Machine-learning estimates, not calculations

Q: What does estimated HSE06 give for the Ca$_{Hf}$–Ca$_{Hf}$ pair in monoclinic HfO$_2$?
A: The complex binding energy for neutral pair from neutral constituents (positive if bound) is 0.58 eV.

Task: estimate the ML-predicted r2SCAN result for C-vacancy-assisted migration of C-site S in 3C-SiC [F$\bar{4}$3m] (+1 charge state).
Answer: migration barrier 4.72 eV

Q: What does ML-HSE06 give for the Sn$_{Al}$–N$_{O}$ pair in alpha-Al$_2$O$_3$ (remark: shallow levels aren't counted)?
A: The trap level E$_t$ − E$_v$ (0/+1) is 1.99 eV.

Q: What does estimated HSE06 give for Zr migration by the vacancy mechanism in GaN [P63mc] (wurtzite, on Ga's site, paired with a vacancy of Ga, charge -2)?
A: The migration barrier is 2.45 eV.

Q: What does surrogate HSE06 give for Ag on Si's site next to Te on Si's site in diamond cubic Si [Fd-3m] (remark: shallow levels aren't counted)?
A: The trap level E$_t$ − E$_v$ (0/+1) is 0.41 eV.